a-Na-Al-O-N (cation ratio Na:Al = 95:5, N/(N+O) = 0.46) was studied in ML-r2SCAN+rVV10 (remark: a learned potential made the glass), where its elastic modulus (E) equals 29.8 GPa.
Within ML-r2SCAN+rVV10, a-Si-P-O-N (cation ratio Si:P = 63:37, N/(N+O) = 0.82) (remark: a learned potential made the glass) is found to have an elastic modulus (E) of 206 GPa.
a-Ga–Te–S (26 at.% Ga, 43 at.% Te and 31 at.% S) was studied in ML-r2SCAN+rVV10 (remark: a learned potential made the glass), where its elastic modulus (E) equals 26.7 GPa.
Within ML-r2SCAN+rVV10, a-Ba–Se–S (9 at.% Ba, 79 at.% Se and 12 at.% S) (remark: a learned potential made the glass) is found to have an elastic modulus (E) of 13.9 GPa.
a-AlTaOx (Al:Ta = 94:6) was studied in ML-r2SCAN+rVV10 (remark: a learned potential made the glass), where its elastic modulus (E) equals 161 GPa.
Within ML-r2SCAN+rVV10, a-Ge–Si–Te–Se (5 at.% Ge, 6 at.% Si, 9 at.% Te and 80 at.% Se) (remark: a learned potential made the glass) is found to have an elastic modulus (E) of 12.8 GPa.
Within ML-r2SCAN, amorphous Cr86Y8P6 (remark: a learned potential made the glass; the modulus is about 15% above a fully relaxed glass's) is found to have an elastic modulus (E) of 100 GPa.
Within ML-r2SCAN+rVV10, amorphous C73H13Si11Zr3 at 2.733 g/cm³ (remark: a learned potential made the glass) is found to have an elastic modulus (E) of 336 GPa.
a-Fe–H (55 at.% Fe and 45 at.% H, ρ = 2.086 g/cm³) was studied in ML-r2SCAN+rVV10 (remark: a learned potential made the glass), where its elastic modulus (E) equals 160 GPa.
amorphous Co44La41Hf15 oxide was studied in ML-r2SCAN+rVV10 (remark: a learned potential made the glass), where its elastic modulus (E) equals 91 GPa.
amorphous silicon tellurium oxide (Te/(Si+Te) = 0.25) was studied in ML-r2SCAN+rVV10 (remark: a learned potential made the glass), where its elastic modulus (E) equals 57 GPa.
a-Si0.66Zn0.18B0.16Ox was studied in ML-r2SCAN+rVV10 (remark: a learned potential made the glass), where its elastic modulus (E) equals 54 GPa.
a-Hf–B (14 at.% Hf and 86 at.% B) was studied in ML-r2SCAN (remark: a learned potential made the glass; the modulus is about 15% above a fully relaxed glass's), where its elastic modulus (E) equals 241 GPa.
a-Sn0.57Si0.19In0.15W0.09Ox was studied in ML-r2SCAN+rVV10 (remark: a learned potential made the glass), where its elastic modulus (E) equals 99 GPa.
a-As–S (96 at.% As and 4 at.% S) was studied in ML-r2SCAN+rVV10 (remark: a learned potential made the glass), where its elastic modulus (E) equals 27.3 GPa.
Within ML-r2SCAN+rVV10, a-Hf–N–H (42 at.% Hf, 22 at.% N and 36 at.% H, ρ = 2.210 g/cm³) (remark: a learned potential made the glass) is found to have an elastic modulus (E) of 165 GPa.
Within ML-r2SCAN+rVV10, a-Zr0.41Bi0.35Al0.24Ox (remark: a learned potential made the glass) is found to have an elastic modulus (E) of 91 GPa.
Within ML-r2SCAN+rVV10, a-Te-Zn-O-N (cation ratio Te:Zn = 69:31, N/(N+O) = 0.79) (remark: a learned potential made the glass) is found to have an elastic modulus (E) of 44.9 GPa.
Within ML-r2SCAN+rVV10, amorphous Zn58Si19W17Ge6 oxide (remark: a learned potential made the glass) is found to have an elastic modulus (E) of 68 GPa.
amorphous Zr46Ba41Al13 oxynitride with 16% N was studied in ML-r2SCAN+rVV10 (remark: a learned potential made the glass), where its elastic modulus (E) equals 72 GPa.
amorphous Sb47Ni53 was studied in ML-r2SCAN+rVV10 (remark: a learned potential made the glass), where its elastic modulus (E) equals 61 GPa.
Within ML-r2SCAN, amorphous Co77Ta16Hf7 (remark: a learned potential made the glass; the modulus is about 15% above a fully relaxed glass's) is found to have an elastic modulus (E) of 161 GPa.
Within ML-r2SCAN+rVV10, a-Al0.61La0.24B0.1Ba0.05Ox (remark: a learned potential made the glass) is found to have an elastic modulus (E) of 93 GPa.
Within ML-r2SCAN+rVV10, a-Ge–Se–S (29 at.% Ge, 62 at.% Se and 9 at.% S) (remark: a learned potential made the glass) is found to have an elastic modulus (E) of 13.8 GPa.